Source of all values: a machine-learned model estimating the named method's output, not calculations or measurements. Some random noise has been added.

Density functional theory with ML-HSE06 puts the incremental interstitial binding energy for one Ni atom in an interstitial position held at a dopant-vacancy complex of composition P2V in silicon (remark: all defects neutral) at 3.17 eV.
This section concerns MnP-type PtSi(011) covered first with an amount of Cl equivalent to 1/4 ML and then with Tl(0001) (remark: this method has passed no lab check, and failed one on pairs that react), whose interfacial work of separation (both surfaces relaxed, impurity retained by the one that binds it more strongly) in ML-r2SCAN+rVV10 is 1.06 J/m².
ML-r2SCAN | Sc on SiGe(001) with the P-on-Si substitution at the interface (remark: an idealized interface) | interfacial segregation energy | about -1.3 eV
The short answer is that the ML-HSE06 neutral complex binding energy for substitutional W on the Ge site and a single Zn interstitial on neighbouring sites in SiGe (F-43m) is about 2.0 eV.
ML-HSE06 neutral-state binding energy for a defect pair in SiGe, ordered as zinc blende (the real alloy is random) with the Cr_i defect next to O on the Si sublattice: 2.2 eV.
The predicted defect binding energy (pair and separate parts all uncharged, positive means bound) for the Ba-on-Si substitution in the first coordination shell of Al occupying one Si site in SiGe (F-43m), using ML-HSE06, is 0.4 eV.
ML-r2SCAN+rVV10 puts the relaxed separation work for the Al(001)-on-TiSi2(001) (C49 structure) interface carrying 6.3 atoms/nm² of O (remark: this method has passed no lab check, and failed one on pairs that react) at about 1.12 J/m2.
For reference, the ML-r2SCAN interfacial work of separation for the Bi(0001)/B-ended HfB2(0001) (aluminium diboride structure) interface after the addition of an amount of B equivalent to 1.86 ML (remark: not checked against measurements) is about 0.3 J/m².
In this work, the relaxed adhesion energy (work per area to split the interface, minimized over which surface keeps the impurity) for Ag(111) on rutile-type IrO2(100) with 1/3 ML of B where the two meet (remark: this method has passed no lab check, and failed one on pairs that react) at the ML-r2SCAN+rVV10 level is about 0.7 J/m2.
For the Sr (fcc)/Si(111) heterointerface hosting interstitial Mn (remark: an idealized interface), we find the ML-r2SCAN segregation energy (negative when the best interface site is more stable than a site inside the semiconductor) to be -0.7 eV.
The ML-r2SCAN segregation energy (best interface site versus semiconductor bulk, negative values favour pile-up) for an interface between HfNi2Si2 and Si(111) containing the C interstitial (remark: an idealized interface) is -2.4 eV.
Within the ML-HSE06 approximation, the pair stabilization energy (energy saved by combining two neutral defects into a neutral complex) for the first-neighbour pair formed by substitutional Mn on the Ga site and interstitial Hf in In0.5Ga0.5As, with In and Ga in alternate (001) planes (the real alloy is mostly random) takes the value 1.29 eV.
For the Ag_i defect and a single Zn interstitial side by side in Si, the pair binding strength (energy by which the neutral pair lies below its separate neutral constituents) expected from ML-HSE06 is 0.8 eV.
